Predictions of a model fitted to DFT for known or invented materials.

Within ML-r²SCAN, the ordered CrTe1.5S4.5(0001) surface (P-3c1) is found to have a specific surface energy of 0.06 J/m².
the Y8NiPd2(10-1) surface (C2/m) was studied in ML-PBEsol, where its specific surface energy equals 1.14 J/m².
Within ML-r²SCAN, the (111) surface of Ta3V (P4/mmm) is found to have a specific surface energy of 2.72 J/m².
the Ta2Nb3Ga(11-21) surface (P6_3/mmc) was studied in ML-r²SCAN, where its specific surface energy equals 2.38 J/m².
Within ML-r2SCAN+rVV10, the HgSnGe(01-12) surface (P3m1) is found to have a specific surface energy of 0.54 J/m².
the BaCaSiO4(100) surface (Pnma) was studied in ML-r²SCAN, where its specific surface energy equals 0.94 J/m².
The (100) surface of NaLaNb2O7 (I-4m2) was studied in ML-r²SCAN, where its specific surface energy equals 0.88 J/m².
the Sc4Fe3In(111) surface (Cmmm) was studied in ML-r²SCAN, where its specific surface energy equals 1.40 J/m².